Estimated by a model fitted to DFT

formula	method	remark	interfacial work of separation [J/m^2]
B-ended Mo2B(001) with a Pt(111) overlayer	ML-estimated r²SCAN+rVV10	this method has passed no lab check, and failed one on pairs that react	4.7
rhombohedral RbPrSe2(10-14)/orthorhombic PbCl2(100) interface	ML-estimated r²SCAN+rVV10	-	0.6
cubic TlBr(110)/orthorhombic GdScO3(001) interface	ML-estimated r²SCAN+rVV10	-	1
Fm-3m Al(100) on Pnma Ir2Si(010)	ML-estimated r²SCAN+rVV10	-	4
Chevrel-phase Mo3Te4(01-12)/cubic CuI(110) interface	ML-estimated r²SCAN+rVV10	this method failed a lab check: work of separation	0.4
cubic ZnSe(100)/cubic LiBr(100) interface	ML-estimated r²SCAN+rVV10	-	0.5
pyrite-type PtAs2(110)/tetragonal GeO2(110) interface	ML-estimated r²SCAN+rVV10	-	0.9
orthorhombic BaZnOS(110)/monoclinic CuNbO3(110) interface	ML-estimated r²SCAN+rVV10	-	1.3
MoN-ended MoN(11−20) with an Al(111) overlayer	ML-estimated r²SCAN+rVV10	this method has passed no lab check, and failed one on pairs that react	3.2
cubic CoO(100)/hexagonal MoTe2(0001) interface	ML-estimated r²SCAN+rVV10	-	0.6
cubic Ba3SnO(110)/rhombohedral MgTiO3(01-12) interface	ML-estimated r²SCAN+rVV10	this method failed a lab check: work of separation	0.9
cubic ZrIr3(100)/cubic AlP(100) interface	ML-estimated r²SCAN+rVV10	this method failed a lab check: work of separation	4.5